Estimates for ideal, clean interfaces

hexagonal YSi2(10-11)/TaN(10-11) [P-6m2] by surrogate r²SCAN+rVV10 => W_sep 3.3 J/m^2